Values estimated by a neural network for known or invented materials.

We ran ML-r²SCAN+rVV10 with HSE06 band edges on Bi(0001) on NaCl(001) (rock salt structure) and found that its electron barrier is 3.16 eV.
When Cr (110) on a Sn-terminated CaSnO3 (010) (orthorhombic perovskite structure) substrate is calculated with ML-r²SCAN+rVV10 with HSE06 band edges, the electron barrier is 0.63 eV.
We ran ML-r²SCAN+rVV10 with HSE06 band edges on TiAl (101) on a SnO2 (110) (rutile structure) substrate and found that its electron barrier is -0.51 eV.
When Rh (111) on an InTaO4 (−111) (wolframite structure) substrate is calculated with ML-r²SCAN+rVV10 with HSE06 band edges, the electron barrier is 2.34 eV.
We ran ML-r²SCAN+rVV10 with HSE06 band edges on NiAl (110) on an YF3 (111) (β-YF3 structure) substrate and found that its electron barrier is 3.73 eV.
When Ru (0001) on a Li2SiO3 (100) (lithium metasilicate structure) substrate is calculated with ML-r²SCAN+rVV10 with HSE06 band edges, the electron barrier is 3.27 eV.
We ran ML-r²SCAN+rVV10 with HSE06 band edges on AgMg (110) on a BaF2 (111) (fluorite structure) substrate and found that its electron barrier is 2.24 eV.
We ran ML-r²SCAN+rVV10 with HSE06 band edges on Al (111) on a Si2N2O (010) (sinoite structure) substrate and found that its electron barrier is 3.78 eV.
We ran ML-r²SCAN+rVV10 with HSE06 band edges on In(101) on LiYF4(101) (scheelite structure) and found that its electron barrier is 3.64 eV.
When Ga (010) on a HfO2 (111) (baddeleyite structure) substrate is calculated with ML-r²SCAN+rVV10 with HSE06 band edges, the electron barrier is 1.72 eV.
We ran ML-r²SCAN+rVV10 with HSE06 band edges on Ni (001) on a Li3PO4 (110) (lithiophosphate structure) substrate and found that its electron barrier is 4.45 eV.
We ran ML-r²SCAN+rVV10 with HSE06 band edges on Pt (001) on a ZnWO4 (010) (wolframite structure) substrate and found that its electron barrier is 1.19 eV.
When Ti (0001) on a ZrO2 (001) (tetragonal zirconia structure) substrate is calculated with ML-r²SCAN+rVV10 with HSE06 band edges, the electron barrier is 0.93 eV.
When CuAu (101) on an AlF3 (01−12) (rhombohedral trifluoride structure) substrate is calculated with ML-r²SCAN+rVV10 with HSE06 band edges, the electron barrier is 2.21 eV.
When Pd(111) on Al-ended LiAlO2(101) (γ-LiAlO2 structure) is calculated with ML-r²SCAN+rVV10 with HSE06 band edges, the electron barrier is 3.74 eV.
When Au(111) on Ta2O5(100) (B-type pentoxide structure) is calculated with ML-r²SCAN+rVV10 with HSE06 band edges, the electron barrier is 0.85 eV.
When Ir(111) on Ta3N5(011) (pseudobrookite structure) is calculated with ML-r²SCAN+rVV10 with HSE06 band edges, the electron barrier is 0.51 eV.
When Ni(111) on Y2SiO5(001) (X2 oxyorthosilicate structure) is calculated with ML-r²SCAN+rVV10 with HSE06 band edges, the electron barrier is 3.39 eV.
We ran ML-r²SCAN+rVV10 with HSE06 band edges on Ti (0001) on a LiCl (001) (rock salt structure) substrate and found that its electron barrier is 2.53 eV.
We ran ML-r²SCAN+rVV10 with HSE06 band edges on V (110) on a MgWO4 (−111) (wolframite structure) substrate and found that its electron barrier is 0.72 eV.
We ran ML-r²SCAN+rVV10 with HSE06 band edges on W(110) on NaF(001) (rock salt structure) and found that its electron barrier is 3.42 eV.
We ran ML-r²SCAN+rVV10 with HSE06 band edges on Zn (0001) on a Li2O (110) (antifluorite structure) substrate and found that its electron barrier is 3.31 eV.
When Pd (111) on a LaPO4 (010) (monazite structure) substrate is calculated with ML-r²SCAN+rVV10 with HSE06 band edges, the electron barrier is 4.29 eV.
We ran ML-r²SCAN+rVV10 with HSE06 band edges on Hf(0001) on BeAl2O4(100) (olivine structure) and found that its electron barrier is 4.11 eV.